Surrogate-model predictions

formula & space group & case & method & result \\
\hline
wurtzite zinc(II) oxide & - & pair made of interstitial Be and F replacing O & estimated HSE06 & E$_{bind}$ for neutral pair from neutral constituents (energy cost of separating the pair) -0.48 eV \\
3C-silicon carbide & F$\bar{4}$3m & pair made of Na replacing C and Br replacing C & ML-estimated HSE06 & E$_{bind}$ for (Br$_\text{C}$-Na$_\text{C}$)$^{2+}$ from Br$_\text{C}^{3+}$ + Na$_\text{C}^{1-}$ (energy cost of separating the pair) 1.89 eV \\
rhombohedral LAO & - & pair made of interstitial Co and F replacing O & ML-estimated HSE06 & E$_{bind}$ for neutral pair from neutral constituents (energy cost of separating the pair) 0.72 eV \\
CuAu-type InGaAs$_{2}$ & - & pair made of Zn replacing Ga and Li replacing In, an ordered alloy & surrogate HSE06 & E$_{bind}$ for (Li$_\text{In}$-Zn$_\text{Ga}$)$^{0}$ from Li$_\text{In}^{0}$ + Zn$_\text{Ga}^{1-}$ + h⁺ (energy cost of separating the pair) 0.23 eV \\
monoclinic HfO2 & P21/c & Cu on Hf's site next to a vacancy of O & estimated HSE06 & E$_{bind}$ for (Cu$_\text{Hf}$-V$_\text{O}$)$^{1-}$ from Cu$_\text{Hf}^{3-}$ + V$_\text{O}^{2+}$ (energy cost of separating the pair) 2.92 eV \\
ZB indium(III) phosphide & - & pair made of interstitial Be and Y replacing In & ML-predicted HSE06 & E$_{bind}$ for (Y$_\text{In}$-Be$_\text{i}$)$^{0}$ from Y$_\text{In}^{0}$ + Be$_\text{i}^{0}$ (energy cost of separating the pair) 0.19 eV \\
rock salt magnesia & - & pair made of interstitial C and Mn replacing Mg & ML-estimated HSE06 & E$_{bind}$ for Fermi level at the conduction band minimum (energy cost of separating the pair) 0.59 eV \\
α-quartz germania & P3$_{1}$21 & pair made of N replacing O and Ca replacing Ge & estimated HSE06 & E$_{bind}$ for (Ca$_\text{Ge}$-N$_\text{O}$)$^{0}$ from Ca$_\text{Ge}^{0}$ + N$_\text{O}^{0}$ (energy cost of separating the pair) 2.14 eV \\
alpha-aluminum oxide & R$\bar{3}$c & pair made of interstitial Li and As replacing O & ML-estimated HSE06 & E$_{bind}$ for (As$_\text{O}$-Li$_\text{i}$)$^{6+}$ from As$_\text{O}^{5+}$ + Li$_\text{i}^{1+}$ (energy cost of separating the pair) -1.34 eV \\
monoclinic zirconium dioxide & P2$_{1}$/c & pair made of interstitial Ni and Si replacing Zr & estimated HSE06 & E$_{bind}$ for (Si$_\text{Zr}$-Ni$_\text{i}$)$^{2-}$ from Si$_\text{Zr}^{2-}$ + Ni$_\text{i}^{0}$ (energy cost of separating the pair) 1.28 eV \\
diamond cubic Si & Fd-3m & Mg on Si's site next to interstitial Cr & ML-estimated HSE06 & E$_{bind}$ for neutral pair from neutral constituents (energy cost of separating the pair) 2.29 eV \\
cubic cadmium telluride & - & pair made of interstitial H and N replacing Te & surrogate HSE06 & E$_{bind}$ for neutral pair from neutral constituents (energy cost of separating the pair) 3.26 eV \\